- Ga<sub>2</sub>TeF<sub>4</sub> (space group C2/c), (100) face: ML-DFT-r2SCAN surface energy σ 0.2 J m⁻²
- In<sub>0.5</sub>Al<sub>0.1875</sub>Ga<sub>0.3125</sub>As/In<sub>x</sub>Ga<sub>1−x</sub>As (x = 0.875) heterojunction, coherently strained to (110)-oriented InP: ML-HSE06 with spin–orbit coupling (remark: this method failed a lab check) valence band step from In<sub>0.875</sub>Ga<sub>0.125</sub>As to In<sub>0.5</sub>Al<sub>0.1875</sub>Ga<sub>0.3125</sub>As -0.3 eV
- Nb2O5 (space group Pba2): ML-DFT-r2SCAN (remark: without LO-TO splitting) maximum zone-center phonon frequency (no LO-TO splitting) 943 cm-1
- Y<sub>2</sub>PdZn<sub>2</sub> (space group C2/m): ML-DFT-r2SCAN predicted band gap 0.0 eV
- SrPd<sub>4</sub>SnAs<sub>2</sub> (space group P4/mmm), Sr and Pd on each other's sites, charge: 0: ML-DFT-r2SCAN defect formation energy E<sub>form</sub> of a closely spaced antisite pair 2.7 eV
- Tm<sub>2</sub>O<sub>3</sub> (space group C2/m): ML-r2SCAN+U B<sub>0</sub> 169 GPa
- CsKSe<sub>5</sub> (space group Cm): ML-DFT-HSE06 predicted band gap 1.4 eV
- Y<sub>5</sub>Bi<sub>4</sub>Se (space group R-3m), (01-12) face: ML-DFT-r2SCAN vacuum work function 3.7 eV